A fitted model's guesses for real and hypothetical materials:

In0.25Ga0.75As0.75Sb0.25/InGaAs (In fraction 0.25) grown on InP(001) by ML-HSE06 + spin-orbit coupling (remark: this method failed a lab check) → conduction band offset of the second layer with respect to the first layer -0.10 eV
Al0.4375Ga0.5625As0.9375Sb0.0625/In0.125Al0.875As0.8125P0.1875 grown on Ge(110) by ML-HSE06 + spin-orbit coupling (remark: this method failed a lab check) → conduction band offset of the second layer with respect to the first layer -0.25 eV
ZnSe/In0.5625Al0.4375As0.25P0.75 grown on GaAs(001) by ML-HSE06 + spin-orbit coupling (remark: this method failed a lab check) → conduction band offset of the second layer with respect to the first layer 0.19 eV
AlAsP (P fraction 0.625)/GaAsP (P fraction 0.75) grown on InP(110) by ML-HSE06 + spin-orbit coupling (remark: this method failed a lab check) → conduction band offset of the second layer with respect to the first layer -0.17 eV